# Neural-network predictions for known or invented materials

| Crystal | Method | Interface energy [J/m²] |
|---|---|---|
| Si (001) covered by NiSb, with In segregated at the interface | ML-r2SCAN meta-GGA | 0.7 |